{"formula": "amorphous Ge48W34Zn18 oxide", "xc": "ML-r2SCAN+rVV10", "remark": "a learned potential made the glass", "mass density [g/cc]": 4.82}
{"formula": "amorphous Hf40Si18Te42", "xc": "ML-r2SCAN+rVV10", "remark": "a learned potential made the glass", "mass density [g/cc]": 8.45}
{"formula": "a-As₃Se₅₁S₄₆ (at.%)", "xc": "ML-r2SCAN+rVV10", "remark": "a learned potential made the glass", "mass density [g/cc]": 3.22}
{"formula": "a-Ge₁₂Sb₄₂Te₄Se₄₂ (at.%)", "xc": "ML-r2SCAN+rVV10", "remark": "a learned potential made the glass", "mass density [g/cc]": 5.33}
{"formula": "a-(B₂O₃)₀.₆₄(Y₂O₃)₀.₂₃(Nb₂O₅)₀.₁₃", "xc": "ML-r2SCAN+rVV10", "remark": "a learned potential made the glass", "mass density [g/cc]": 3.46}
{"formula": "a-(HfO₂)₀.₇₉₅(Al₂O₃)₀.₁₃₉(Nb₂O₅)₀.₀₆₆", "xc": "ML-r2SCAN+rVV10", "remark": "a learned potential made the glass", "mass density [g/cc]": 7.80}
{"formula": "amorphous In38Ta38Ga24 oxide", "xc": "ML-r2SCAN+rVV10", "remark": "a learned potential made the glass", "mass density [g/cc]": 7.04}
{"formula": "amorphous La30Te27Zr25Y18 oxide", "xc": "ML-r2SCAN+rVV10", "remark": "a learned potential made the glass", "mass density [g/cc]": 5.62}
{"formula": "a-(P₂O₅)₀.₅₃(Al₂O₃)₀.₄₇", "xc": "ML-r2SCAN+rVV10", "remark": "a learned potential made the glass", "mass density [g/cc]": 2.54}
{"formula": "amorphous Al60Si21Zr19 oxynitride with 77% N", "xc": "ML-r2SCAN+rVV10", "remark": "a learned potential made the glass", "mass density [g/cc]": 3.70}
{"formula": "amorphous Zn63Au22Sn11Ga4 oxide", "xc": "ML-r2SCAN+rVV10", "remark": "a learned potential made the glass", "mass density [g/cc]": 6.82}
{"formula": "amorphous Ni₃₉Co₃₄B₂₇ alloy (at.%)", "xc": "ML-DFT (r2SCAN)", "remark": "a learned potential made the glass", "mass density [g/cc]": 8.19}
{"formula": "a-(SnO₂)₀.₇₀₁(In₂O₃)₀.₁₀₄(Ga₂O₃)₀.₁₀₄(Al₂O₃)₀.₀₉₁", "xc": "ML-r2SCAN+rVV10", "remark": "a learned potential made the glass", "mass density [g/cc]": 6.13}
{"formula": "amorphous Nb64Ta27Si9 oxide", "xc": "ML-r2SCAN+rVV10", "remark": "a learned potential made the glass", "mass density [g/cc]": 4.81}
{"formula": "a-(SnO₂)₀.₇₉₅(Al₂O₃)₀.₁₁₄(Nb₂O₅)₀.₀₉", "xc": "ML-r2SCAN+rVV10", "remark": "a learned potential made the glass", "mass density [g/cc]": 5.81}
{"formula": "a-(K₂O)₀.₅₁₅(SiO₂)₀.₄₈₅", "xc": "ML-r2SCAN+rVV10", "remark": "a learned potential made the glass", "mass density [g/cc]": 2.70}
{"formula": "a-(HfO₂)₀.₃₇(GeO₂)₀.₃₄(ZrO₂)₀.₂₉", "xc": "ML-r2SCAN+rVV10", "remark": "a learned potential made the glass", "mass density [g/cc]": 6.49}
{"formula": "a-Al₀.₈₁Si₀.₁₉O₀.₆₅₃N₀.₆₂₈", "xc": "ML-r2SCAN+rVV10", "remark": "a learned potential made the glass", "mass density [g/cc]": 3.07}
{"formula": "a-(Al₂O₃)₀.₆₄(Nb₂O₅)₀.₃₆", "xc": "ML-r2SCAN+rVV10", "remark": "a learned potential made the glass", "mass density [g/cc]": 3.91}
{"formula": "a-Al₀.₆₅Si₀.₂₄K₀.₁₁O₀.₈₁₉N₀.₄₆₁", "xc": "ML-r2SCAN+rVV10", "remark": "a learned potential made the glass", "mass density [g/cc]": 2.93}
{"formula": "amorphous Hf93Si7 oxynitride with 50% N", "xc": "ML-r2SCAN+rVV10", "remark": "a learned potential made the glass", "mass density [g/cc]": 9.71}
{"formula": "amorphous Si62Ca22Al16 oxide", "xc": "ML-r2SCAN+rVV10", "remark": "a learned potential made the glass", "mass density [g/cc]": 2.57}
{"formula": "a-(HfO₂)₀.₇₈(Nb₂O₅)₀.₁₉₅(Bi₂O₃)₀.₀₂₄", "xc": "ML-r2SCAN+rVV10", "remark": "a learned potential made the glass", "mass density [g/cc]": 7.69}
{"formula": "a-(GeO₂)₀.₇₆₁(K₂O)₀.₁₃₆(ZrO₂)₀.₁₀₂", "xc": "ML-r2SCAN+rVV10", "remark": "a learned potential made the glass", "mass density [g/cc]": 3.79}
{"formula": "amorphous W₄₂Ta₂₉Si₂₄P₅ alloy (at.%)", "xc": "ML-DFT (r2SCAN)", "remark": "a learned potential made the glass", "mass density [g/cc]": 14.53}
{"formula": "a-Bi₄Ga₂Te₉₄ (at.%)", "xc": "ML-r2SCAN+rVV10", "remark": "a learned potential made the glass", "mass density [g/cc]": 5.80}
{"formula": "a-(ZrO₂)₀.₆₀₂(HfO₂)₀.₁₇₂(Al₂O₃)₀.₀₇₅(SrO)₀.₁₅₁", "xc": "ML-r2SCAN+rVV10", "remark": "a learned potential made the glass", "mass density [g/cc]": 5.68}
{"formula": "a-(TiO₂)₀.₈₁₇(SiO₂)₀.₁₃₆(B₂O₃)₀.₀₄₇", "xc": "ML-r2SCAN+rVV10", "remark": "a learned potential made the glass", "mass density [g/cc]": 3.51}
{"formula": "a-(Nb₂O₅)₀.₂₉₉(SiO₂)₀.₃₉(TiO₂)₀.₃₁₂", "xc": "ML-r2SCAN+rVV10", "remark": "a learned potential made the glass", "mass density [g/cc]": 3.55}
{"formula": "amorphous Si62Mg38 oxynitride with 18% N", "xc": "ML-r2SCAN+rVV10", "remark": "a learned potential made the glass", "mass density [g/cc]": 2.76}
{"formula": "amorphous Co₆₉Fe₁₇Zr₁₄ alloy (at.%)", "xc": "ML-DFT (r2SCAN)", "remark": "a learned potential made the glass", "mass density [g/cc]": 8.27}
{"formula": "amorphous Ni69B31", "xc": "ML-DFT (r2SCAN)", "remark": "a learned potential made the glass", "mass density [g/cc]": 8.06}